Estimated by a model fitted to DFT

Q: What does surrogate r2SCAN+rVV10 give for the cubic LaPb3(110)/α-Ti2Se(100) interface?
A: The work of separation per unit area is 2.14 J/m².

Q: What does surrogate r2SCAN+rVV10 give for the tetragonal Nb21S8(110)/tetragonal CoPt(001) interface?
A: The work of separation per unit area is 4.58 J/m².

Q: What does surrogate r2SCAN+rVV10 give for the tetragonal Nb21S8(100)/orthorhombic PdGe(101) interface?
A: The work of separation per unit area is 2.7 J/m².

Task: estimate the surrogate r2SCAN+rVV10 result for the cubic CoSi2(111)/cubic Ba3SnO(100) interface.
Answer: work of separation per unit area 1.88 J/m²

Q: What does surrogate r2SCAN+rVV10 give for the orthorhombic NiGe(001)/cubic PbTe(100) interface (remark: this method failed a lab check: work of separation)?
A: The work of separation per unit area is 0.94 J/m².

Q: What does surrogate r2SCAN+rVV10 give for Fm-3m LaBi(100) on Fm-3m HfN(100)?
A: The work of separation per unit area is 1.36 J/m².

Q: What does surrogate r2SCAN+rVV10 give for Fm-3m Pt(100) on P-6m2 WC(10-11)?
A: The work of separation per unit area is 5.45 J/m².

Task: estimate the surrogate r2SCAN+rVV10 result for the tetragonal TaP(103)/C54 RuAl2(001) interface (remark: this method failed a lab check: work of separation).
Answer: work of separation per unit area 2.8 J/m²

Q: What does surrogate r2SCAN+rVV10 give for TiAl(101) on LiGaO2(010) (β-NaFeO2 structure) (remark: this method failed a lab check: a work of adhesion's change between two substrates)?
A: The interface separation energy is 2.32 J/m².

Task: estimate the surrogate r2SCAN+rVV10 result for Ru(0001) on ScB2(10−11) (aluminium diboride structure) (remark: this method has passed no lab check, and failed one on pairs that react).
Answer: interface separation energy 4.17 J/m²

Q: What does surrogate r2SCAN+rVV10 give for Ga(010) on top of Al-terminated Ti2AlN(0001) (remark: this method has passed no lab check, and failed one on pairs that react)?
A: The interface separation energy is 1.96 J/m².

Q: What does surrogate r2SCAN+rVV10 give for the tetragonal TaAs(001)/cubic Rb2TeCl6(100) interface (remark: this method failed a lab check: work of separation)?
A: The work of separation per unit area is 0.5 J/m².

Q: What does surrogate r2SCAN+rVV10 give for the hexagonal Nb3S4(11-20)/full-Heusler Co2MnAl(110) interface?
A: The work of separation per unit area is 1.69 J/m².

Task: estimate the surrogate r2SCAN+rVV10 result for the L12 ThRh3(110)/cubic LaMg(100) interface.
Answer: work of separation per unit area 4.09 J/m²

Task: estimate the surrogate r2SCAN+rVV10 result for the rhombohedral KYS2(0001)/hexagonal InN(0001)A interface.
Answer: work of separation per unit area 0.36 J/m²

Task: estimate the surrogate r2SCAN+rVV10 result for the rhombohedral CaGa2As2(10-14)/tetragonal BaTiO3(100) interface.
Answer: work of separation per unit area 1.21 J/m²